Rough figures, taken from calculations and perturbed at random.

The entry for 1L-MoSSe (Se side down) contacted by NbSe2 records the approximate r2SCAN+rVV10 unrelaxed work of separation as 0.09 J/m².
Entry for largely disordered RuSr on amorphous Al2O3 (remark: a learned potential made the glass): approximate DFT (r2SCAN) unrelaxed work of separation = 3.1 J/m².
In approximate DFT (r2SCAN), the unrelaxed work of separation associated with the Ru–amorphous Al2O3 interface (remark: a learned potential made the glass) is 1.64 J/m².
The approximate DFT (r2SCAN) functional places the unrelaxed work of separation for largely disordered LuTi on amorphous HfO2 (remark: a learned potential made the glass) at 4.75 J/m².
Entry for Ir3Ru on amorphous Al2O3 (remark: a learned potential made the glass): approximate DFT (r2SCAN) unrelaxed work of separation = about 1.55 J/m².
If approximate r2SCAN+rVV10 is used for monolayer h-BN on Cd(0001), the resulting unrelaxed work of separation is about 0.11 J/m².
